Q: What does ML-r2SCAN+rVV10 with HSE06 band edges give for the cubic BaS(100)/cubic La2Hf2O7(110) heterointerface?
A: The valence offset (film less substrate) is 1.7 eV.

Task: estimate the ML-r2SCAN+rVV10 with HSE06 band edges result for the orthorhombic SrGd2O4(001)/pyrochlore La2Sn2O7(100) heterointerface (remark: 4f levels left out).
Answer: valence offset (film less substrate) 0.5 eV

Q: What does ML-r2SCAN+rVV10 with HSE06 band edges give for the cubic Li2S(111)/tetragonal AlInP2(112) [zincblende (110)] heterointerface?
A: The valence offset (film less substrate) is -0.9 eV.

Q: What does ML-r2SCAN+rVV10 with HSE06 band edges give for the tetragonal MgF2(110)/β-TeO3(11-20) heterointerface, fit 2?
A: The valence offset (film less substrate) is -1.2 eV.